Surrogate-model predictions for real and hypothetical materials (not simulated directly)

Task: estimate the ML-r²SCAN+rVV10 result for melt-quenched amorphous Ta–Si–Bi–O (21.1 at.% Ta, 4.9 at.% Si, 4.6 at.% Bi and 69.4 at.% O) (remark: a learned potential made the glass).
Answer: volumetric mass density 6.9 g cm⁻³

Q: What does ML-r²SCAN+rVV10 give for melt-quenched amorphous CuBCN (atomic ratio Cu:B:C:N = 38:28:26:8, 2.914 g/cm3) (remark: a learned potential made the glass)?
A: The E-modulus is 318 GPa.

Task: estimate the ML-DFT (r2SCAN) result for a (101)-oriented surface of SnAuZr (Pnma).
Answer: DFT-r2SCAN adsorption energy of atomic fluorine -2.2 eV

Q: What does ML-r²SCAN+rVV10 give for a (001)-oriented surface of InNiGe (C2/m)?
A: The work function φ is 4.3 eV.

Q: What does ML-DFT (r2SCAN) give for boron in rhodium at 900 K?
A: The free energy change per solute atom on segregation from the bulk to grain boundaries is -1.1 eV.

Task: estimate the ML-DFT (r2SCAN) result for a Pd₃Sn/InAs(001) Schottky contact.
Answer: specific interfacial energy 0.6 J m⁻²

Q: What does ML-hybrid DFT (HSE06) give for ordered Cd₁.₅Hg₁.₅WO₆ (Pmm2)?
A: The estimated band gap Eg is 2.1 eV.

Q: What does ML-DFT (r2SCAN) give for Pr2Ir3Al (P63/mmc)?
A: The modulus of elasticity in shear is 57 GPa.